Q: What does ML-r2SCAN give for the (111) surface of Ba8IrPt2Au (space group Cmmm)?
A: The γ_surf is 0.36 J/m².

Task: estimate the ML-HSE06 result for Ag₆VCl₈ (space group Fm3̄m, no. 225).
Answer: predicted electronic band gap 2.07 eV

Task: estimate the ML-r2SCAN result for a dilute Er solute in In (space group Fm-3m).
Answer: heat of solution ΔH_sol from the pure element -1.30 eV

Task: estimate the ML-r2SCAN result for DyV₂In₂Ga₂ (space group I4/mmm, no. 139).
Answer: Drude plasma frequency 2.57 eV

Q: What does ML-HSE06 on a learned potential's paths give for Fe migration by the vacancy mechanism in Fe2O3 (space group R-3c) (charge: 3, path: the easiest)?
A: The E_m is 1.47 eV.

Task: estimate the ML-r²SCAN+rVV10 result for monolayer PbI2 on Os(0001).
Answer: ideal work of separation (unrelaxed) 0.61 J/m²

Q: What does ML-r2SCAN give for the Al host with Na solute at T = 450 K?
A: The Gibbs energy of GB segregation is -0.84 eV.

Q: What does ML-DD-r²SCANH with spin-orbit coupling give for Mg₂BeS₃ (space group Cmc2₁, no. 36)?
A: The predicted electronic band gap is 5.89 eV.

Task: estimate the ML-r²SCAN and r²SCAN+rVV10 result for Tl₂TeCl₆ (space group Pnnm, no. 58).
Answer: static dielectric constant 13.0

Q: What does ML-r²SCAN+rVV10 give for Ba₃Co(CN)₃(213̄0) (space group P6₃/m, no. 176)?
A: The γ_surf is 0.69 J/m².

Task: estimate the ML-r²SCAN+rVV10 result for CaTi5O11 (space group P21/c) (temperature: 300).
Answer: lattice contribution to the thermal conductivity at 300 K (directional average, single isotope per element, r2SCAN + BTE) 3.03 W/(m K)

Q: What does ML-r2SCAN give for NiMg₂V₄Si₈O₂₄ (space group P2, no. 3)?
A: The shear modulus of elasticity is 67 GPa.

Task: estimate the ML-r2SCAN result for BaLa₃In₂ScHfO₁₂(010) (space group P1, no. 1).
Answer: γ_surf 1.25 J/m²

Q: What does ML-HSE06 give for TlScVF₆ (space group P3̄1c, no. 163)?
A: The predicted electronic band gap is 3.39 eV.

Task: estimate the ML-r2SCAN result for Zn₃Pt (space group Pc, no. 7).
Answer: predicted electronic band gap 0.00 eV

Q: What does ML-r²SCAN+rVV10 give for TiN(001) on Li2O(111) (antifluorite structure) (remark: this method failed a lab check)?
A: The work of separation is 0.74 J/m².

Task: estimate the ML-r2SCAN result for SiGe(110) with a Hf₃Rh₅ overlayer.
Answer: areal energy density of the interface 0.33 J/m²

Q: What does ML-r²SCAN on a learned potential's paths give for vacancy-mediated S self-diffusion in Ce₂Ti₃₁S₃₆ (space group Pmmm, no. 47) (path: the easiest)?
A: The E_m is 2.02 eV.

Q: What does ML-r²SCAN+D3 give for a-S-Si-Se-Ge-Sb (28 at.% Si, 11 at.% Se, 10 at.% Ge and 10 at.% Sb, balance S) (remark: a learned potential made the glass)?
A: The predicted gap without tail states is 1.92 eV.

Q: What does ML-r²SCAN with HSE06 band edges give for Sb on the As site (Sb(As)) in ordered InSb₀.₁₂₅As₀.₈₇₅ (space group F4̄3m, no. 216) (growth conditions most conducive to defect formation) (remark: further charges may be stable)?
A: The energy of defect formation with the Fermi level at the gap centre is -0.01 eV.

Q: What does ML-r²SCAN+rVV10 give for CaMg₂Sb₂ (space group P3̄m1, no. 164) (remark: without LO-TO splitting)?
A: The highest-frequency Γ mode without LO–TO splitting is 256 cm^-1.

Q: What does ML-r2SCAN give for amorphous Al42Si26Zr25Ge7 oxide (remark: a learned potential made the glass)?
A: The static k value is 9.7.

Task: estimate the ML-r2SCAN result for La2Zr2O7 (space group Fd-3m).
Answer: predicted electronic band gap 4.50 eV

Task: estimate the ML-r2SCAN result for TaNi₂(133̄) (space group C2/m, no. 12).
Answer: F adsorption energy (r2SCAN) -1.84 eV

Task: estimate the ML-r²SCAN+rVV10 result for 1L tin monoxide/zirconium silicon selenide.
Answer: ideal work of separation (unrelaxed) 0.34 J/m²

Task: estimate the ML-HSE06 result for a-Ge₂₃.₈La₈.₈Ta₄O₄₈.₁N₁₅.₂ (remark: a learned potential made the glass).
Answer: predicted E_gap (incl. tail states) 3.89 eV

Task: estimate the ML-r2SCAN result for dilute-limit Mg incorporation in tin (Sn) (space group Fd3̄m, no. 227).
Answer: heat of solution ΔH_sol from the pure element 0.35 eV

Q: What does ML-r²SCAN+rVV10 give for Cmcm ScSi(001) on Pbca ZnAs(010) (remark: this method failed a lab check)?
A: The work of separation is 1.39 J/m².

Task: estimate the ML-r²SCAN+rVV10 result for Ba3CaS4 (space group Cmmm).
Answer: valence-band hole effective mass 0.92 mₑ

Q: What does ML-r2SCAN give for a-P-Ta (11 at.% Ta, balance P) (remark: a learned potential made the glass)?
A: The density (d) is 4.44 g cm⁻³.

Task: estimate the ML-r²SCAN+rVV10 with HSE06 band edges result for Cu₃Au(111)/zirconia(110) (polar orthorhombic hafnia structure).
Answer: φ_Bn 2.34 eV

Q: What does ML-DD-RSH-CAM give for a missing Li atom (v(Li)) in Li₂CaPuO₄ (space group I4̄2m, no. 121) (remark: further charges may be stable)?
A: The (0/+1) charge transition level above the VBM is 1.16 eV.